Source of all values: a machine-learned model estimating the named method's output, not calculations or measurements. Some random noise has been added.

For a film of Ca(111) on N-terminated Ta2N(11-21) with 12.7 atoms/nm² of H at the interface (remark: not checked against measurements), surrogate r²SCAN gives the impurity-modified work of separation as 1.0 J m-2.
When W(110) on Si-terminated Ti3SiC2(0001) with Cl at a dose of 7.4e14 cm^-2 between them (remark: this method has passed no lab check, and failed one on pairs that react) is treated with surrogate r2SCAN+rVV10, the relaxed work of separation (cost per unit area of detaching the film, with the impurity on the more favourable face) is 0.45 J m-2.
With exchange and correlation described by surrogate r²SCAN, the impurity-modified work of separation for the Ni(111)-on-polar orthorhombic hafnia-structured ZrO2(100) interface carrying S at an areal density of 10.4 nm^-2 (remark: not checked against measurements) is about 0.0 J m-2.
We report the surrogate r²SCAN impurity-modified work of separation for Ag(001) in contact with Ta-terminated ε-TaN-structured TaN(0001) across an interface containing 5.1e14 atoms/cm² of H (remark: not checked against measurements) as 2.2 J m-2.
For a system consisting of Al3Sc(111)/MgF2(110) with 13.5 C atoms per square nanometre between film and substrate (remark: not checked against measurements), the surrogate r²SCAN work of adhesion (energy per area to part the interface into relaxed surfaces, leaving the impurity where the energy is lower) is 0.7 J m-2.
Surrogate r²SCAN relaxed work of adhesion for Cd(0001) on Mo-terminated SrMoO3(001) with F impurities at 2.1e14 cm⁻² between them (remark: not checked against measurements): 0.1 J m-2.
Here the work of separation (relaxed separated slabs minus the joined interface, per unit area, with the impurity on its preferred side) for the Pt(111)/PbF2(111) boundary decorated with 5.0e14 atoms/cm² of S (remark: not checked against measurements) is given by surrogate r²SCAN as 0.0 J m-2.
Surrogate r2SCAN+rVV10 predicts the relaxed adhesion energy (work per area to split the interface, minimized over which surface keeps the impurity) for the interface between NiAl(110) and ZrSi(111) containing 12.0 Ti atoms per square nanometre (remark: this method has passed no lab check, and failed one on pairs that react) to be 3.77 J m-2.
The work of separation (relaxed, with the impurity staying on whichever surface gives the lower energy) that surrogate r2SCAN+rVV10 assigns to Cu(001) deposited over 2.6 atoms/nm² of Cl on HfSiO4(101) (remark: this method failed a lab check: a work of adhesion's change between two substrates) is 0.3 J m-2.
For reference, the surrogate r²SCAN relaxed interfacial work of separation for Au(111) bonded to TiO2-terminated SrTiO3(001) with 0.92 ML of Al in between (remark: not checked against measurements) is 0.9 J m-2.
In this work, the relaxed work of separation (cost per unit area of detaching the film, with the impurity on the more favourable face) for the Pt(001)/Re-terminated ReB2(0001) junction incorporating 9.2 Mn atoms per square nanometre (remark: not checked against measurements) at the surrogate r²SCAN level is 5.2 J m-2.
The surrogate r2SCAN+rVV10 number for the interfacial work of separation (both surfaces relaxed, impurity retained by the one that binds it more strongly) of the Cd(0001)/B-terminated ZrB2(0001) boundary decorated with 1/3 ML of N (remark: this method has passed no lab check, and failed one on pairs that react) is 1.4 J m-2.
According to surrogate r2SCAN+rVV10, the separation energy per unit area (after relaxation, impurity kept on the side that minimizes the energy) for the Sn(100)/MoO2(100) junction incorporating S at 7.3 atoms per nm² (remark: this method has passed no lab check, and failed one on pairs that react) equals about 1.19 J m-2.
The surrogate r²SCAN relaxed separation energy per unit area for the interface between Pt(001) and α-cristobalite-structured SiO2(101) containing an amount of Mn equivalent to 1/3 ML (remark: not checked against measurements) is 0.3 J m-2.
